Estimates, from a fitted model

Table. ML-estimated lattice contribution to the thermal conductivity [W/mK].
Tl3InTe5 | 0.381
RuGe0.3Sb2Te0.7 | 1.67
Ba6Sn5Te6Se8 | 0.71
Ca5Ga2Bi6 | 0.89
BaLi2Te2 (space group Pnma, no. 62) | 1.82
Na5SiBi3 | 0.69
VMn2In | 9.2
CaBe2Sb2 | 7.5